Machine-learning estimates, not calculations

Crystal	Theory	Remark	Work of separation [J/m²]
Ta₂O₅(111)–Ta(110) interface	estimated r²SCAN+rVV10	this method failed a lab check: a work of adhesion's change between two substrates	2.27
Fd-3m YNi2(111) on Cmcm Ca3VN3(010)	estimated r²SCAN+rVV10	this method failed a lab check: work of separation	2
KCl(110)–Y(0001) interface	estimated r²SCAN+rVV10	this method failed a lab check: a work of adhesion's change between two substrates	0.7
diamond-type C(110)–Ir(001) interface	estimated r²SCAN+rVV10	this method failed its lab check	4.91